| crystal | method | remark | predicted electronic gap counting tail states [eV] |
|---|---|---|---|
| non-crystalline La0.51Si0.46Ti0.03O1.745 | ML-HSE06 | a learned potential made the glass | 5.46 |